Task: estimate the ML-r²SCAN result for Ni8Te3MoO20 [P-3] (temperature: 300).
Answer: average LTC at room temperature excluding isotope scattering, from r2SCAN Boltzmann transport calculations 7 W/mK

Task: estimate the ML-r²SCAN result for triclinic Na6ZnCl8 [No. 2].
Answer: average LTC at room temperature excluding isotope scattering, from r2SCAN Boltzmann transport calculations 0.9 W/mK

Q: What does ML-r²SCAN give for Li4Ca2TiAg2Cl16F8 [P-1] (at 300 K)?
A: The isotope-pure lattice thermal conductivity (LTC) is 0.8 W/mK.

Task: estimate the ML-r²SCAN result for Rb5SiAs3 [Pnma] (temperature: 300).
Answer: average LTC at room temperature excluding isotope scattering, from r2SCAN Boltzmann transport calculations 0.4 W/mK

Task: estimate the ML-r²SCAN result for monoclinic Nd4Mg5Cd5S16 [No. 4] (temperature: 300).
Answer: average LTC at room temperature excluding isotope scattering, from r2SCAN Boltzmann transport calculations 1.3 W/mK

Task: estimate the ML-r2SCAN+rVV10 result for orthorhombic Pb2SiS6 [No. 72] (at a temperature of 300 K).
Answer: isotope-pure lattice thermal conductivity (LTC) 0.6 W/mK

Q: What does ML-r²SCAN give for orthorhombic Zn2Be3O3Te2 [No. 19] (at a temperature of 300 K)?
A: The isotope-pure lattice thermal conductivity (LTC) is 7 W/mK.

Q: What does ML-r²SCAN give for Sr6LuAc(BO3)6 [R-3] (temperature: 300)?
A: The average LTC at room temperature excluding isotope scattering, from r2SCAN Boltzmann transport calculations is 1.1 W/mK.

Task: estimate the ML-r²SCAN result for triclinic CaZn3Ge3O7 [No. 1] (at a temperature of 300 K).
Answer: isotope-pure lattice thermal conductivity (LTC) 3.0 W/mK

Q: What does ML-r2SCAN+U+rVV10 give for monoclinic CrCu2Sn4B3O12 [No. 9] (at a temperature of 300 K)?
A: The isotope-pure lattice thermal conductivity (LTC) is 1.3 W/mK.

Task: estimate the ML-r2SCAN+rVV10 result for tetragonal Mg2HgZn2Te5 [No. 119].
Answer: average LTC at room temperature excluding isotope scattering, from r2SCAN Boltzmann transport calculations 1.9 W/mK

Task: estimate the ML-r²SCAN result for SrMg2Zn2Te5 [P321].
Answer: average LTC at room temperature excluding isotope scattering, from r2SCAN Boltzmann transport calculations 1.3 W/mK